Neural-network predictions for possibly hypothetical materials

Crystal; Symmetry; Theory; Crystal binding energy relative to isolated atoms [eV/atom]
tetragonal AuCo3Ru3SiY3; #107; ML-DFT (r2SCAN); 5.23
rhombohedral Ca2HfTa2; #166; ML-r2SCAN+rVV10; 5.28
monoclinic InIr2SiSr; #11; ML-DFT (r2SCAN); 5.33
YCr12Ni4GeB3; F-43m; ML-DFT (r2SCAN); 4.20
CsRbSi6Se6S3; Amm2; ML-r2SCAN+rVV10; 4.07
Ag2GaBO4; Pcca; ML-DFT (r2SCAN); 4.74
cubic Ir9Li6OTa8Te24; #229; ML-DFT (r2SCAN); 4.64
hexagonal LaS4Tl6; #186; ML-r2SCAN+rVV10; 3.57
monoclinic AlCo7P2Te2; #4; ML-DFT (r2SCAN); 4.20
orthorhombic Pd3PtSbSe2; #38; ML-r2SCAN+rVV10; 4.23
hexagonal Ag3Mg2Zn; #194; ML-DFT (r2SCAN); 2.35
tetragonal MoTi4Zn; #123; ML-DFT (r2SCAN); 4.40
orthorhombic Ni2PbSn; #57; ML-DFT (r2SCAN); 3.91
orthorhombic La3Pd2Si2; #63; ML-DFT (r2SCAN); 5.07
tetragonal As4Cu7Fe11La7Pd3; #123; ML-DFT (r2SCAN); 4.45
TiHfBeFe; F-43m; ML-DFT (r2SCAN); 4.92
Lu4Cr3As4RhCl12; P-3; ML-r2SCAN+rVV10; 4.41
rhombohedral CaCl6Mn; #148; ML-r2SCAN+rVV10; 3.46
monoclinic ordered Zn1.75Mg0.25P2O7; #5; ML-DFT (r2SCAN); 4.95
trigonal AgMgSn4; #162; ML-DFT (r2SCAN); 2.82
cubic O3RaRu; #221; ML-DFT (r2SCAN); 5.15
HfZr3S6; C2/m; ML-DFT (r2SCAN); 5.96
orthorhombic BiGaNi2ThZr; #43; ML-DFT (r2SCAN); 4.93
RbMg4P3; P4/mmm; ML-r2SCAN+rVV10; 3.10